distrontium zinc disilicate (P4̄2₁m)
functional: ML-r2SCAN
electron effective mass in the ab plane: 0.44 mₑ

AgGaO2 (P63/mmc)
functional: ML-r2SCAN
electron effective mass in the ab plane: 0.38 mₑ